NaGaZrO4 (space group Pmc21), (010) surface by an ML model of the study of adsorption in HSE06 (starting from r2SCAN's structures) → energy of adsorption of OH from the Heyd–Scuseria–Ernzerhof (HSE06) functional 1.87 eV
PtAlSi(111) (space group F-43m) by ML-r²SCAN → energy of hydrogen adsorption with the regularized-restored SCAN (r²SCAN) functional -0.49 eV
Mn2VSe2(0001) (space group R-3m) by ML-r²SCAN → H2O adsorption energy (r2SCAN) -0.38 eV
CuAlO2(01-12) (space group R-3m) by an ML model of the study of adsorption in HSE06 (starting from r2SCAN's structures) → energy of fluorine adsorption with the Heyd–Scuseria–Ernzerhof (HSE06) functional 0.65 eV
NiMgSn (space group I4/mmm), (101) surface by ML-RPBE → DFT (RPBE) adsorption energy for H* -0.35 eV
Co3NiB4 (space group Pm), (11-2) surface by ML-RPBE → DFT (RPBE) adsorption energy for H* -0.23 eV
Zr3NiAs4(0001) (space group P3m1) by ML-r²SCAN → energy of fluorine adsorption with the regularized-restored SCAN (r²SCAN) functional -0.34 eV
Hg3Se8(0001) (space group R-3) by ML-RPBE → DFT (RPBE) adsorption energy for H* 0.51 eV
Zr6Mn9C5(151) (space group Cccm) by ML-r²SCAN → energy of hydrogen adsorption with the regularized-restored SCAN (r²SCAN) functional -1.14 eV
Sr2Ir3As4 (space group Fmmm), (110) surface by ML-RPBE → DFT (RPBE) adsorption energy for C* 2.68 eV
Rb3Ni11As5P2(10-10) (space group P-6m2) by ML-r²SCAN → energy of hydrogen adsorption with the regularized-restored SCAN (r²SCAN) functional -0.43 eV
Nd3VN3 (space group P4/nmm), (110) surface by an ML model of the study of adsorption in HSE06+D4 (starting from r2SCAN+rVV10's structures) → O adsorption energy (HSE06+D4) -2.85 eV
Sr4SnSi(0001) (space group R-3m) by ML-BEEF-vdW, on RPBE's structures → O adsorption energy (BEEF-vdW) -0.92 eV
SiCu2OSe2(101) (space group Imm2) by ML-RPBE → adsorption energy of CO calculated with the RPBE functional -0.71 eV
V13W3 (space group Amm2), (111) surface by ML-r²SCAN → energy of oxygen adsorption with the regularized-restored SCAN (r²SCAN) functional -2.89 eV
KSrHg2Sb2(01-11) (space group P-3m1) by ML-RPBE → DFT (RPBE) adsorption energy for C* 4.40 eV
Mn2Rh3Pt3(111) (space group Pmmm) by ML-r²SCAN → H2O adsorption energy (r2SCAN) -0.64 eV
La4YSc3Se8(0001) (space group R-3m) by an ML model of the study of adsorption in HSE06+D4 (starting from r2SCAN's structures) → O adsorption energy (HSE06+D4) -2.66 eV
Cu4Sr4NiO9(010) (space group Cm) by an ML model of the study of adsorption in HSE06+D4 (starting from r2SCAN's structures) → F adsorption energy (HSE06+D4) -0.38 eV
Cu7Ge(111) (space group Fm-3m) by an ML model of the study of adsorption in HSE06+D4 (starting from r2SCAN's structures) → H adsorption energy (HSE06+D4) -0.46 eV
ZrPt5Si(101) (space group P4/mmm) by ML-RPBE → DFT (RPBE) adsorption energy for H* -0.41 eV
Ca6LaSiO2(110) (space group Fm-3m) by ML-RPBE → DFT (RPBE) adsorption energy for H* -0.80 eV
Ti4SiC3 (space group P63/mmc), (10-10) surface by ML-r²SCAN → energy of hydrogen adsorption with the regularized-restored SCAN (r²SCAN) functional -0.29 eV
ThFeB (space group P4/nmm), (001) surface by ML-RPBE → DFT (RPBE) adsorption energy for H* -0.53 eV